ML-DFT-r2SCAN predicts that PdCrTiO6 [P42nm] has a separation of the two highest valence bands in the VBM spin channel of 0.00 eV.
ML-r²SCAN+U gives MgMnNiO₁₂Si₄Zn [P1] a separation of the two highest valence bands in the VBM spin channel of 0.06 eV.
ML-r²SCAN+rVV10 gives CrNpO₆ [C2] a separation of the two highest valence bands in the VBM spin channel of 0.27 eV.
ML-r²SCAN+rVV10 gives CI₁₅Ir₆ [P2₁/c] a separation of the two highest valence bands in the VBM spin channel of 0.01 eV.
ML-r²SCAN+U predicts that B₂CoMg₂O₆ [P3̄1m] has a separation of the two highest valence bands in the VBM spin channel of 0.02 eV.
ML-DFT-r2SCAN predicts that FrCsEu2Mo4O16 [Pna21] has a separation of the two highest valence bands in the VBM spin channel of 0.00 eV.
ML-DFT-r2SCAN gives BaGdLiSe₃ [Cmcm] a separation of the two highest valence bands in the VBM spin channel of 0.02 eV.
ML-DFT-r2SCAN gives F₄₈Gd₈K₃Rb₂₁ [P2₁/c] a separation of the two highest valence bands in the VBM spin channel of 0.00 eV.